Approximate values: calculated results with some random noise added.

Method: approximate r²SCAN; property: segregation energy from bulk GaN; structure: Se in place of N at the interface of In0.25Ga0.75N on GaN(0001) (0.95×10¹⁴ per cm²); value: -0.8 eV.
Density functional theory with approximate HSE puts the segregation energy from bulk AlAs for Al- or Ga-site In at the AlAs-on-GaAs(001) interface (1.56 x 10^14 cm^-2) at about 0.0 eV.
The approximate r²SCAN functional places the segregation energy from bulk AlN for Sb_N at the AlN/GaN(0001) interface (0.71 x 10^14 cm^-2) at about -1.79 eV.
According to approximate HSE, the segregation energy from bulk Si0.75Ge0.25 for Cl as an interstitial at the interface of Si0.75Ge0.25 on Si(001) (1.69×10¹⁴ per cm²) (remark: the alloy is an ordered stand-in) equals -0.1 eV.
As for Si substituting for Ge at the interface between GaAs and the Ge(001) substrate (0.78 x 10^14 cm^-2), the interfacial segregation energy (Ge bulk reference) with approximate r²SCAN comes out at about -0.06 eV.
Q: What is the approximate r²SCAN interfacial segregation energy (Si bulk reference) for substitutional In on Ge or Si sites at the Si/Si0.75Ge0.25(001) heterointerface (1.66 x 10^14 cm^-2) (remark: the alloy is an ordered stand-in)? A: about -0.1 eV.
In approximate r²SCAN, the interfacial segregation energy (Si bulk reference) associated with the Si0.5Ge0.5/Si(001) heterojunction with P on an interfacial Ge or Si site (1.69 x 10^14 cm^-2) (remark: the alloy is an ordered stand-in) is 0.06 eV.
What does approximate HSE give for the segregation energy from bulk AlN of Al- or Ga-site Be at the AlN-on-GaN(0001) interface (2.85 x 10^14 cm^-2)? -0.04 eV.
Note on Al- or Ga-site In at the AlAs-on-GaAs(001) interface (1.56 x 10^14 cm^-2): segregation energy from bulk AlAs with approximate HSE is 0.0 eV.
Next is the Si0.75Ge0.25/Si(110) heterojunction with Mg on an interfacial Ge or Si site (1.19 x 10^14 cm^-2) (remark: another sort of site lies lower; the alloy is an ordered stand-in), where approximate r²SCAN puts the interfacial segregation energy (Si bulk reference) at about -0.2 eV.
Property: segregation energy from bulk GaN; system: Al in place of Ga or In at the interface of In0.25Ga0.75N on GaN(0001) (0.71×10¹⁴ per cm²); approximate r²SCAN value: about -0.13 eV.
Evaluating the interfacial segregation energy (Si bulk reference) for interstitial O at the Ge/Si(111) interface (1.95 x 10^14 cm^-2) with approximate r²SCAN gives -0.1 eV.
The predicted interfacial segregation energy (Si bulk reference) for Be in place of Ge or Si at the interface of Si0.5Ge0.5 on Si(111) (0.65×10¹⁴ per cm²) (remark: the alloy is an ordered stand-in), using approximate r²SCAN, is about -0.59 eV.
